Learned estimates of DFT results for materials that may not exist (not first-principles results)

| formula | symmetry | case | theory | remark | result |
|---|---|---|---|---|---|
| trigonal Li2CeP2 (0001)/layered lithium niobite (0001) interface | - | - | ML-r2SCAN+rVV10 | this method failed a lab check | interface separation energy 1.3 J/m2 |
| monoclinic CsMoNdO8W | P2/c, no. 13 | calculated at 300 K | ML-r²SCAN | - | isotopically pure lattice thermal conductivity 1.1 W/(m K) |
| HfRh/Ga2AsP (001) contact | - | - | ML-r²SCAN | - | areal energy density of the interface 0.5 J/m2 |
| tetragonal Ni3RhSc4 | P4/mmm, no. 123 | - | ML-r²SCAN | - | bare plasma frequency ωpl 5.5 eV |
| ThO(CO3) | P-62c | - | ML-r2SCAN+rVV10 | - | average electron effective mass 5 m_e |
| amorphous W49N31P20 | - | - | ML-r²SCAN | a learned potential made the glass | ΔE_form -0.1 eV atom⁻¹ |
| monoclinic Ag2CdSSe3Si | Cm, no. 8 | S vacancy (VS) | ML-DD-RSH-CAM | further charges may be stable | acceptor level (0/-) above Ev 1.6 eV |
| a-SiO2/(W,Rb)Ox/a-HfO2 (W:Rb = 75:25 in the interlayer) | - | - | ML-r²SCAN | a learned potential made the glass; this method failed a lab check; the HfO2 is largely crystalline | Vth shift -0.88 V |
| Ni2GaPN4 | Pmn21 | (110) surface | ML-r²SCAN | - | E_vac − E_VBM 4.8 eV |
| trigonal Ba3Nb2O9V | P-3m1, no. 164 | - | ML-r2SCAN+U | without LO-TO splitting | highest optical phonon frequency at Γ 746 cm⁻¹ |
| niobium disilicide/O-terminated diamond (100) contact | - | - | ML-r2SCAN with HSE06 band edges | this method failed a lab check | electron injection barrier 3.0 eV |
| hexagonal Ba3Ga2Mg2 | P-6m2, no. 187 | neutral Ba vacancy (VBa), Ba-rich limit | ML-r²SCAN | - | formation energy 1.4 eV |
| tetragonal Cu2Hg2O5 | I4_1/a, no. 88 | - | ML-r2SCAN+rVV10 | - | rigidity modulus 35 GPa |
| La3TaO5(OLi)3 | P1 | - | ML-r2SCAN+U and HSE06 | - | ε(0) 23 |
| trigonal Ca5O15Ta4 | P-3m1, no. 164 | calculated at 300 K | ML-r²SCAN | - | isotopically pure lattice thermal conductivity 2.8 W/(m K) |
| InAs0.875P0.125/Al0.75Ga0.25Sb on InP0.5625Sb0.4375(001) | - | - | ML-HSE06+SOC | this method failed a lab check | valence band discontinuity ΔEv (positive if higher in InAs0.875P0.125) -0.2 eV |